Formula	Space group	Case	Functional	Remark	Result
Pd3Au7Al2	P-1	-	ML-r2SCAN	-	states at Fermi level with spin-orbit coupling 0.312 per eV per atom
magnesium ditelluride (110) (Pa-3)/hafnium oxide (101) (P4_2/nmc) stack	-	-	ML-r2SCAN+rVV10	-	interface dipole 0.42 eV
ordered BaTe0.8Se0.2	I4/mmm	-	ML-r2SCAN+rVV10	-	elastic constant (C12) 30 GPa
Sr2Ni2Ir	C2/c	-	ML-r2SCAN	-	interband ε2 (1.5 eV) 20.0
platinum(111) (Fm-3m) on InGaP2(100) (P-4m2) [zincblende (110)]	-	-	ML-r2SCAN+rVV10 with HSE06 band edges	this method failed a lab check	hole barrier 1.02 eV
Na(AsF6)2	P-1	-	ML-HSE06	-	predicted least direct gap 4.69 eV
CaSbS2	R-3m	-	ML-r2SCAN+rVV10	-	elastic constant (C33) 97 GPa
LaTi2Hg4	I4/mmm	-	ML-r2SCAN	-	mean sound speed 1.89 km/s
platinum(110) (Fm-3m)/tungsten diselenide (0001) (P6_3/mmc) stack	-	-	ML-r2SCAN+rVV10	-	shortest distance across 2.45 Å
Sc2AlV7Si2Ir4	I4/mmm	-	ML-r2SCAN	-	elastic constant (C12) 135 GPa
Y4NTe2Se	P2/m	-	ML-r2SCAN	-	Debye temperature 328 K
C28H24P6	P-1	-	ML-r2SCAN+rVV10 shifted to the HSE06 gap	-	predicted onset above band gap 0.091 eV
Sc3ZrCa	C2/m	-	ML-r2SCAN	-	lowest plasma frequency 1.28 eV
Ti8CuBMo2Ir2C9	Pmmm	-	ML-r2SCAN	-	largest atomic moment 0.173 μB
KMg9In3Ge2S13	R3m	-	ML-r2SCAN	-	electron density of states mass 0.98 m_e
CuNiTe2	Cmc21	-	ML-r2SCAN+rVV10	-	lead of parallel spins over the best other order -3 meV per magnetic atom
Gd5V2Ge2Te5	Pmmm	-	ML-r2SCAN	-	size of the spin polarisation at Fermi level 0.3 %
Sr7Li2In14H3Pd15	P2_1/m	-	ML-r2SCAN	-	bulk over shear modulus 3.17
Sc6RuIr5	Cmmm	-	ML-r2SCAN	-	resistivity times mean free path 20.1 ×10⁻¹⁶ Ω m²
CaGaSb	Cmcm	-	ML-r2SCAN+rVV10	-	interband ε2 (0.75 eV) 2.63
Al(O2)F	C222_1	at 300 K	ML-r2SCAN+rVV10	-	median speed (heat carriers) 4.74 km/s
Ca2SnTe3	P-3m1	interstitial indium atom (In(i))	ML-r2SCAN, against HSE06's band edges	-	defect's deepest level, from the nearer band edge 0.54 eV
V5W4Rh	P4/mmm	-	ML-r2SCAN	-	log moment slope with log volume 8.41
HfIr3Al2	P-4m2	-	ML-r2SCAN	-	lead of parallel spins over the best other order 1 meV per magnetic atom